Calculated results with some random noise added

Compound	Symmetry	Case	Method	Remark	Result
wurtzite GaN	-	C in place of one N atom next to Mn substituting for Ga	approximate HSE06	-	binding energy associated with C_N(-1) + Mn_Ga(0) → C_N–Mn_Ga(-1) 0.88 eV
zinc-blende CdTe	-	P on Te's site next to a vacancy of Cd	approximate HSE06	the host may rearrange around P_Te–v_Cd(+1); the host may rearrange around P_Te–v_Cd(-1); P_Te–v_Cd can rearrange into a lower defect	(+1/-1) level measured from the valence band maximum 0.29 eV
monoclinic ZrO2	P21/c	nearest-neighbour configuration of Mg substituting for Zr and one Y atom in place of a host Zr atom	approximate HSE06	-	binding energy when E_F lies at the conduction band's bottom -0.39 eV
Ru	-	Cr_Ru with a neighbouring V_Ru, hcp	approximate r2SCAN	-	rate-limiting migration barrier (in all three dimensions) 2.36 eV
rutile GeO2	P42/mnm	complex of Sb at a Ge site and a missing Ge atom	approximate HSE06	v_Ge can rearrange into a lower defect	association energy for Sb_Ge(+1) + v_Ge(-3) → Sb_Ge–v_Ge(-2) 2.04 eV
C	Fd-3m	As_C-Sn_C complex	approximate HSE06	As_C–Sn_C(+1) may not be converged; As_C–Sn_C(0) may not be converged	ε(+1/0) above the valence band maximum 5.21 eV
polar orthorhombic HfO2	-	vacant Hf site next to one Ti atom in place of a host Hf atom	approximate HSE06	the host may rearrange around Ti_Hf–v_Hf(0); the host may rearrange around Ti_Hf–v_Hf(-1); Ti_Hf–v_Hf can rearrange into a lower defect	charge transition level (0/-1) below the conduction band minimum 4.51 eV
hexagonal La2O3	P-3m1	F_O-Hf_La pair	approximate HSE06	-	binding energy (positive if they attract) (Fermi level at the host's own trapped hole's level) 0.27 eV
Hf0.5Zr0.5O2 in hafnia's polar orthorhombic form, with Hf and Zr in alternate (001) planes	-	complex of La at a Zr site and a vacancy on the O site	approximate HSE06	-	energy released by the reaction La_Zr(0) + v_O(+2) → La_Zr–v_O(+2) 0.77 eV
In2O3	Ia-3	Ca atom at an interstitial site carrying total charge +2, bixbyite	approximate HSE06	-	long-range migration barrier (in all three dimensions) 1.36 eV
hafnon, HfSiO4	-	vacant O site and B occupying one Si site side by side	approximate HSE06	-	position of the +1/0 level above the VBM 5.35 eV
bulk hexagonal BN	-	vacant B site beside a N atom occupying a B site	approximate HSE06	v_B can rearrange into a lower defect	charge-conserving binding energy for N_B(+1) + v_B(-1) → N_B–v_B(0) 2.6 eV
beta-Ga2O3	C2/m	vacancy left by a missing Ga atom immediately neighbouring a single O vacancy	approximate HSE06	v_Ga–v_O can rearrange into a lower defect; v_Ga can rearrange into a lower defect	binding energy of the pair in charge state -1 3.94 eV
TiC	Fm-3m	vacancy-assisted In on Ti sites (with V_Ti), rock-salt	approximate r2SCAN	The search reached its limit of time before it had tried every likely hop, so a lower path is likelier than usual; The C atoms round a vacancy of Ti can bond to each other in many ways, of which a search meets only some	kinetic barrier to long-range diffusion (in all three dimensions) 5.82 eV
4H-SiC	-	substitutional Ti on the Si site directly beside one P atom in place of a host C atom	approximate HSE06	-	pair binding energy (P_C(+1) + Ti_Si(-1) → P_C–Ti_Si(0)) 1.16 eV
zinc-blende ZnTe	-	N occupying one Te site with a single Zn vacancy as its nearest neighbour	approximate HSE06	N_Te–v_Zn can rearrange into a lower defect	binding energy, neutral complex from neutral partners 0.48 eV